Approximate values: calculated results with some random noise added.

Approximate HSE06 hybrid DFT energy relative to the main interface site (in place of As, in the interior of GaAs) for C replacing As at the interface between In0.25Ga0.75As and the GaAs(001) substrate (1.56·10¹⁴ at./cm²): 0.1 eV.
For the energy relative to the main interface site (in place of Ge, in the interior of Si0.5Ge0.5) of Sn_Ge or Sn_Si at the Si0.5Ge0.5/Ge(001) heterointerface (1.55·10¹⁴ at./cm²) (remark: the alloy is an ordered stand-in), approximate r2SCAN meta-GGA yields about 0.05 eV.
Modelling Sn substituting for Al, Ga or In at the In0.5Al0.5P/In0.5Ga0.5P(001) interface (1.55·10¹⁴ at./cm²) with approximate r2SCAN meta-GGA, one finds that the energy relative to the main interface site (in place of In, in the first atomic layer of In0.5Al0.5P) is 0.02 eV.
For a system consisting of Sb in place of As or P at the interface of In0.5Ga0.5As on InP(001) (1.43×10¹⁴ per cm²), the approximate r2SCAN meta-GGA energy relative to the main interface site (in place of P, in the interior of InP) is about 0.05 eV.
Approximate HSE06 hybrid DFT energy relative to the main interface site (in place of Si, in the interior of Si0.5Ge0.5) for Sn_Ge or Sn_Si at the Si0.5Ge0.5/Ge(001) heterointerface (1.55·10¹⁴ at./cm²) (remark: the alloy is an ordered stand-in): 0.02 eV.
We consider O replacing P at the interface between In0.5Al0.5P and the In0.5Ga0.5P(001) substrate (1.55·10¹⁴ at./cm²), for which the approximate r2SCAN meta-GGA energy relative to the main interface site (in place of P, in the third atomic layer of In0.5Ga0.5P) is 0.92 eV.
At the approximate r2SCAN meta-GGA level, the energy relative to the main interface site (in place of Si, in the first atomic layer of Si) for substitutional Sn on Ge or Si sites at the Ge/Si(110) interface (1.59·10¹⁴ at./cm²) is 0.05 eV.
The table lists the approximate r2SCAN meta-GGA energy relative to the main interface site (in place of Ga, in the fourth atomic layer of GaAs) for In in place of Al or Ga at the interface of AlAs on GaAs(001) (1.56×10¹⁴ per cm²) as about 0.08 eV.
The approximate HSE06 hybrid DFT energy relative to the main interface site (in place of Si, in the second atomic layer of Si0.75Ge0.25) for Be_Ge or Be_Si at the Si0.75Ge0.25/Si(001) interface (1.69·10¹⁴ at./cm²) (remark: the alloy is an ordered stand-in) is 0.0 eV.
If approximate r2SCAN meta-GGA is used for Ge replacing Al or Ga at the interface of Al0.5Ga0.5As grown on GaAs(001) (1.56·10¹⁴ at./cm²), the resulting energy relative to the main interface site (in place of Ga, in the eighth atomic layer of GaAs) is about 0.07 eV.
For the Si0.75Ge0.25/Si(001) heterojunction with O incorporated interstitially at the interface (1.69·10¹⁴ at./cm²) (remark: the alloy is an ordered stand-in; a nearly equal site gives another shift), the energy relative to the main interface site (as an interstitial, in the interior of Si0.75Ge0.25) at the approximate r2SCAN meta-GGA level of theory is about 0.00 eV.
